All values below are estimates from a machine-learned model of what the named method would give, not calculations or measurements. Some random noise has been added.

Evaluating the best-site segregation energy (interface minus semiconductor interior) for a single Cl interstitial at the junction of Ca (fcc) and Si(001) (remark: an idealized interface) with ML-r2SCAN gives about -7.0 eV.
Estimated defect-pair binding energy for the first-neighbour pair formed by N occupying one C site and Cd occupying one C site in diamond (remark: all defects neutral) (ML-HSE06): 5.3 eV.
The ML-r2SCAN prediction for the best-site segregation energy (interface minus semiconductor interior) of an extra Ti atom between lattice sites at the Nb3Au2/Ge(001) interface (remark: an idealized interface) is -2.3 eV.
Question: For the H_i defect at the interface between Ca (fcc) and Ge(001) (remark: an idealized interface), what is the segregation energy per dopant atom in ML-r2SCAN? Answer: about -1.34 eV.
Within ML-HSE06, the interstitial trapping energy for H at an interstitial site trapped by a vacancy whose nearest neighbours include two B in Si (Fd-3m) (remark: all defects neutral) comes to 2.9 eV.
Using ML-HSE06, we find that the pair binding energy (energy of the isolated neutral defects minus that of the neutral pair) for the F_Si substitutional defect in the first coordination shell of one Ni atom in an interstitial position in SiGe, ordered as zinc blende (the real alloy is random) is 2.37 eV.
For the neutral-state binding energy of the 1NN complex of an extra Cr atom between lattice sites with a single Au interstitial in BAs, ML-HSE06 yields about 1.14 eV.
For the separation energy per unit area (after relaxation, impurity kept on the side that minimizes the energy) for Ir(001) bonded to LiF(110) (rock salt structure) with 3.0 atoms/nm² of Cl in between (remark: not checked against measurements), the ML-r2SCAN value is 0.1 J/m².
[ML-r2SCAN] The impurity-modified work of separation for Ti(0001)/rutile-type ZnF2(100) with an amount of S equivalent to 0.80 ML between film and substrate (remark: not checked against measurements) is 0.5 J/m².
This section concerns SiGe, ordered as zinc blende (the real alloy is random) with one Fe atom in place of a host Ge atom sitting right next to substitutional Y on the Si site (remark: all defects neutral), whose defect-defect binding energy in ML-HSE06 is 2.20 eV.
For a system consisting of the NiAl(110)/α-MoB-type WB(110) boundary decorated with N at 0.17 monolayer coverage (remark: not checked against measurements), the ML-r2SCAN work of separation (relaxed, with the impurity staying on whichever surface gives the lower energy) is 2.3 J/m².
Q: What is the ML-r2SCAN+rVV10 work of separation for Hf-ended SrHfO3(010) (orthorhombic perovskite structure) covered first with Cr at a dose of 3.0e14 cm^-2 and then with Pt(001) (remark: this method failed a lab check: a work of adhesion's change between two substrates)? A: about 2.58 J/m².
In ML-r2SCAN, the interface segregation energy associated with a substitutional Al atom at the junction of Sc5Si3 and Ge(001) (remark: an idealized interface) is -1.0 eV.
The table lists the ML-r2SCAN relaxed separation work for the In(101)/Ta-ended aluminium diboride-type TaB2(0001) junction incorporating 5.4e14 atoms/cm² of S (remark: not checked against measurements) as 0.64 J/m².
The ML-r2SCAN number for the segregation energy (negative when the best interface site is more stable than a site inside the semiconductor) of a single Sn atom replacing Si at the interface of SiGe(001) with an overlayer of ScGe (remark: an idealized interface) is 0.1 eV.
The ML-r2SCAN+rVV10 interfacial work of separation (both surfaces relaxed, impurity retained by the one that binds it more strongly) for Y(0001)/Mo-ended Mo2B(001) (CuAl2 structure) with 3.3e14 H atoms per square centimetre between film and substrate (remark: this method has passed no lab check, and failed one on pairs that react) is 3.1 J/m².
